Estimated by a model fitted to DFT

compound  theory  remark  work of separation [J/m²]
C2/c SrGeO₃(111̄) with a Pnma PtSi(011) overlayer  ML-predicted r2SCAN+rVV10  this method failed a lab check: work of separation  0.84
P2₁3 RhSi(111) with a P6₃/mmc Zr₃Al₃C₅(0001) overlayer  ML-predicted r2SCAN+rVV10  -  3.53
Im-3m Na(100) on Pnma TcP3(100)  ML-predicted r2SCAN+rVV10  this method failed a lab check: work of separation  1.12
F4̄3m ZrCoBi(100) with a P6₃cm GdInO₃(101̄0) overlayer  ML-predicted r2SCAN+rVV10  -  2.01